Machine-learning estimates for materials that may not exist

ML-r2SCAN with HSE06 band edges run on Sr3PuO6 (#148), oxygen vacancy (VO) (remark: further charges may be stable) finished: transition level above valence band (0/-1) = 2.82 eV
ML-r²SCAN run on CeNiAl4(001) surface (#63) finished: work function = 3.78 eV
ML-r²SCAN run on SrSn2Te3 (P-3m1), (10-12) surface finished: ionization energy = 4.25 eV
ML-r2SCAN+rVV10 with HSE06 band edges run on film of AuSn4(010) [Ccce] on Sr4P2O(001) [I4/mmm] (remark: this method failed a lab check) finished: electron barrier = 0.80 eV
ML-r²SCAN run on SiAg14P2Au7 (R-3m) finished: shear modulus = 21.9 GPa
ML-r²SCAN run on Ta4VW5(100) surface (#123) finished: work function = 3.99 eV
ML-r²SCAN run on Cs4HfTiMo6O24 (#5) finished: formation energy = -2.45 eV/atom
ML-r²SCAN run on TlBi11In20O48 (P-31m) finished: hole mass = 3.9 m_e